Learned estimates of DFT results (not calculations).

* HfNbAg [P4/nmm], (103) surface: ML-r2SCAN work function φ 4.24 eV